At the ML-r2SCAN meta-GGA level, NiPdSnY (F-43m) shows an energy of formation of -0.6 eV/atom.

According to ML-r2SCAN+rVV10 with HSE06 band edges, R-3m Ti5Al2C3(0001) on R-3m Bi2Te3(0001) (remark: this method failed a lab check) has an electron barrier of -0.7 eV.

According to ML-r2SCAN+rVV10, the (01-12) surface plane of Br3CdLuS (R3) (from the bulk band edges) has an ionization energy of 7.2 eV.

At the ML-r2SCAN with HSE06 band edges level, Mg at the Sc position (Mg_Sc) in BiO3Sc (R3c) (in the growth that favours it most) (remark: further charges may be stable) shows a formation energy with Fermi level in mid gap of -0.3 eV.

According to ML-DD-RSH-CAM with spin-orbit coupling, Cr6Ge7S20Se2Zr3 (Cc) has a predicted band gap of 1.3 eV.

At the ML-r2SCAN with HSE06 band edges level, AlN(0001) with a P3Si2 overlayer (remark: this method failed a lab check) shows an electron barrier of 2.0 eV.

At the ML model of a dielectric-dependent hybrid + spin-orbit coupling level, the SrSnO3/AgTaO3 heterojunction grown on KTaO3(001) (remark: this method failed a lab check) shows a hole barrier from the first layer into the second of -1.2 eV.

At the ML-r2SCAN+rVV10 level, Cs2KRbSi2Te6 (R3m) shows a mean electron mass of 0.7 m_e.

At the ML-r2SCAN+rVV10 level, BiGaHf2O16Ti4 (P2/c) shows a shear modulus of 81 GPa.

According to ML-r2SCAN+rVV10, In3SbScSe10Y (P21/c) has a shear modulus of 17 GPa.

According to ML-r2SCAN+D4, the (11-2) surface plane of C10H16MoN6 (P-1) has an ionization energy of 4.3 eV.

According to ML-r2SCAN meta-GGA, Sr8NiRh5 (I-4) has a plasma frequency of 2.0 eV.

According to an ML model of the study of a defect (r2SCAN+rVV10, against HSE06's band edges), Mg at the Al position (Mg_Al) in Al2AsSb (I-42d) (remark: further charges may be stable) has a defect's formation energy in mid-gap, under the growth that favours it of 0.4 eV.

According to ML-r2SCAN+rVV10, the PbBi2Se4 homobilayer (remark: this method failed a lab check) has a work of separation of 0.29 J/m².

At the ML-r2SCAN+rVV10 level, monolayer BiOBr on Cd(10-10) shows a unrelaxed work of separation of 0.3 J/m².

At the ML-r2SCAN+rVV10 level, ML MoS2 on a 1T-TaS2 electrode shows a unrelaxed work of separation of 0.3 J/m².